Values estimated by a neural network for real and hypothetical materials (not simulated directly).

ML-r2SCAN run on SrGa2Sn3 (P6/mmm) finished: unscreened plasma frequency = 7.10 eV
ML-r2SCAN run on Al-Ni-Ga compound AlNiGa2 (No. 63) finished: unscreened plasma frequency = 5.70 eV
ML-r²SCAN+rVV10 run on Ni-Pd-Bi compound Ni2PdBi4 (No. 63) finished: unscreened plasma frequency = 4.13 eV
ML-r2SCAN run on Zr-Pd-Ga compound Zr2Pd3Ga4 (No. 64) finished: unscreened plasma frequency = 3.09 eV
ML-r2SCAN run on SrCa4Cd2InPd6 (No. 13) finished: unscreened plasma frequency = 3.50 eV
ML-r2SCAN run on Cr-Ru-Al compound CrRu3Al2 (No. 123) finished: unscreened plasma frequency = 4.79 eV
ML-r2SCAN run on Hf2Mg5AgAu2 (I4mm) finished: unscreened plasma frequency = 3.97 eV
ML-r2SCAN run on barium aluminum germanide Ba5Al5Ge (No. 187) finished: unscreened plasma frequency = 2.09 eV
ML-r2SCAN run on La-Au-Zn compound LaAu2Zn5 (No. 71) finished: unscreened plasma frequency = 5.51 eV
ML-r2SCAN run on erbium copper silicide Er2CuSi (No. 123) finished: ħω_p (r²SCAN) = 3.74 eV
ML-r2SCAN run on ZrMn6Zn5Fe6Pd3 (Fmmm) finished: unscreened plasma frequency = 2.74 eV
ML-r2SCAN run on Sr-Sn-Au-Ga compound SrSn2Au2Ga2 (No. 166) finished: unscreened plasma frequency = 4.91 eV
ML-r2SCAN run on Y4TiV3AsPt3O4 (No. 156) finished: unscreened plasma frequency = 2.03 eV
ML-r2SCAN run on Zr-Nb-Cr compound ZrNbCr (No. 74) finished: unscreened plasma frequency = 2.85 eV
ML-r2SCAN run on Y2CoPt3Ga4 (P-4m2) finished: unscreened plasma frequency = 3.44 eV
ML-r2SCAN run on In-Mn compound InMn2 (No. 65) finished: unscreened plasma frequency = 3.19 eV
ML-r2SCAN run on BaY6Cu2Ir3Au6 (P4/mmm) finished: unscreened plasma frequency = 3.90 eV
ML-r2SCAN run on Ta-W-Ir compound TaW6Ir (No. 65) finished: unscreened plasma frequency = 5.05 eV
ML-r2SCAN run on Ba-Zn-Ga compound BaZn3Ga (No. 63) finished: unscreened plasma frequency = 4.18 eV
ML-r2SCAN run on barium copper zinc silicide Ba2Cu4ZnSi3 (No. 115) finished: unscreened plasma frequency = 4.23 eV
ML-r2SCAN run on Ti9Se2As4 (No. 165) finished: unscreened plasma frequency = 2.00 eV
ML-r2SCAN run on calcium rhodium magnesium arsenide Ca2Rh3MgAs4 (No. 115) finished: unscreened plasma frequency = 3.88 eV
ML-r2SCAN run on Sc-Ru-Cd compound Sc6RuCd2 (No. 189) finished: unscreened plasma frequency = 2.35 eV
ML-r2SCAN run on Ca-La-Pd-Au compound Ca5La6Pd34Au3 (No. 136) finished: unscreened plasma frequency = 2.79 eV
ML-r2SCAN run on Ti-Nb compound TiNb10 (No. 12) finished: unscreened plasma frequency = 5.84 eV
ML-r2SCAN run on La-Ga-Ag-Rh compound La5Ga4Ag6Rh7 (No. 12) finished: unscreened plasma frequency = 2.80 eV
ML-r2SCAN run on Rh-Mo-Cu compound Rh2MoCu (No. 123) finished: unscreened plasma frequency = 6.59 eV
ML-r2SCAN run on zirconium oxide Zr3O2 (No. 167) finished: unscreened plasma frequency = 1.58 eV
ML-r2SCAN run on SrCu2Si2 (I4/mmm) finished: ħω_p (r²SCAN) = 5.90 eV
ML-r2SCAN run on Ag-Au-In compound AgAu4In (No. 187) finished: unscreened plasma frequency = 7.53 eV
ML-r2SCAN run on Ba3SrSc2NiAsO7 (No. 35) finished: unscreened plasma frequency = 1.40 eV
ML-r2SCAN run on NaSr5NiAgGe4 (No. 129) finished: unscreened plasma frequency = 2.37 eV